Estimates from a network trained on simulations for known or invented materials

Compound	Space group	System	Theory	Remark	Result
tetragonal Rb2HgO2 (001)/cubic BaZrO3 (100)	-	-	ML-r2SCAN+rVV10	this method failed a lab check	work per unit area to separate the interface into two free surfaces 1.38 J/m2
Ru3Tl/a-HfSiO4 gate stack	-	-	ML-r²SCAN	a learned potential made the glass; this method failed a lab check	effective gate work function φ_m,eff 4.35 eV
PdAu4Bi	P6/mmm	-	ML-HSE06	-	predicted band gap 0.00 eV
a-La0.52Al0.48O1.186N0.209	-	-	ML-r2SCAN+rVV10	a learned potential made the glass	density (d) 5.06 g/cc
CuZn (110) on an Y2Si2O7 (111) substrate	-	-	ML-r2SCAN+rVV10	this method failed a lab check	reversible work per unit area to separate the interface into two free surfaces 0.73 J/m2
amorphous 60Ta2O5-24HfO2-16ZrO2 (mol%)	-	-	ML-r²SCAN	a learned potential made the glass	static dielectric constant 19.0
CdMgTe (Cd fraction 0.375)/MgTe heterostructure on a (001) CdTe substrate	-	-	ML-HSE06 + spin-orbit coupling	this method failed a lab check	barrier height for holes going from Cd0.375Mg0.625Te to MgTe 0.27 eV
Tb2Sc3Nb5S20	Pc	-	ML-DD-r2SCANH with spin-orbit coupling	4f levels left out	predicted band gap 1.39 eV
Lu2ScO4	C2221	-	ML-r²SCAN	-	orientation-averaged linear expansion coefficient α(300 K) 7.8 ppm/°C
Hf2Ta13Hg3	Cmm2	-	ML-r²SCAN	-	intrinsic resistivity at 300 K 57 μΩ cm
Ba2Na3WCN7	P-1	-	ML-HSE06	-	predicted band gap 3.64 eV
La3RhAl5	P-62m	paired Al-on-Rh and Rh-on-Al antisites, charge: 0	ML-r²SCAN	-	total energy change on exchanging the positions of two nearby atoms 0.38 eV